Compound & Space group & Case & Functional & Remark & Result \\
\hline
face-centered cubic Au & - & gallium dissolved at low concentration & ML-r2SCAN meta-GGA & - & solution energy relative to the elemental solute -0.22 eV \\
Sr$_3$La$_9$Mg$_{10}$Ag$_2$ & P$\bar{3}$, No. 147 & - & ML-r2SCAN, from the Fermi surface & - & average Drude plasma frequency 1.75 eV \\
Li$_2$BeRhF$_8$ & P1, No. 1 & - & ML-HSE06 hybrid DFT & - & high-frequency dielectric constant 2.35 \\
tantalum(110)/lead tungstate (101) & - & - & ML-r2SCAN+rVV10 with HSE06 band edges & - & barrier height Φ$_{Bn}$ 1.28 eV \\
WZn$_2$Si$_4$ & Immm, No. 71 & - & ML-r2SCAN meta-GGA & - & E$_{form}$ 0.08 eV atom⁻¹ \\
Nb4Fe6SbPtC5 & P-3m1 & - & ML-r2SCAN meta-GGA & - & plasma frequency ω$_p$ 2.20 eV \\
Zn$_2$SnSiP$_4$ & I$\bar{4}$, No. 82 & lithium substitutional on zinc & ML-HSE06 hybrid DFT & further charges may be stable & acceptor ionization energy (0/-) 0.03 eV \\
amorphous Si88P12 oxynitride with 76% N & - & - & ML-r2SCAN+rVV10 & a learned potential made the glass & mass density 2.95 g/cm³ \\
KNa$_3$VInTeSe$_5$ & Pm, No. 6 & - & ML-r2SCAN+rVV10 & - & hole mass 1.78 m₀ \\
β-In$_{0.5}$Ga$_{1.5}$O$_3$/β-Al$_{0.5}$In$_{0.5}$GaO$_3$ on a ($\bar{2}$01) β-Al$_{1.5}$In$_{0.5}$O$_3$ substrate & - & - & an ML model of a dielectric-dependent hybrid with spin–orbit coupling & this method failed a lab check & barrier height for holes going from the first layer to the second layer -0.09 eV \\
amorphous Al$_2$O$_3$-La$_2$O$_3$-B$_2$O$_3$ (molar ratio 79:12:9) & - & - & ML-r2SCAN with HSE06's shift & a learned potential made the glass; this method failed a lab check & estimated Tauc optical gap 6.39 eV \\
I-42d AgInSe2(110) on P2/c InTaO4(010) & - & - & ML-r2SCAN+rVV10 with HSE06 band edges & - & barrier height for holes going from the film to the substrate 2.33 eV \\
BaLaCuSe$_2$O (130) surface & Cmcm, No. 63 & from the bulk band edges & ML-r2SCAN meta-GGA & - & E$_{vac}$ − E$_{VBM}$ 3.82 eV \\
Ba$_5$Nb$_2$O$_{10}$ (010) surface & Cmc2$_1$, No. 36 & from the bulk band edges & ML-r2SCAN meta-GGA & - & E$_{vac}$ − E$_{VBM}$ 3.74 eV \\
amorphous As53Ga7S4Te36 & - & - & ML-r2SCAN+D3 & a learned potential made the glass & energy of formation 0.04 eV atom⁻¹ \\
Ho$_4$CdS$_2$ (010) surface & Cmcm, No. 63 & - & an ML model of the study of adsorption in HSE06 (starting from r2SCAN's structures) & - & adsorption energy E$_{ads}$ of CO calculated with the HSE06 hybrid functional -2.66 eV \\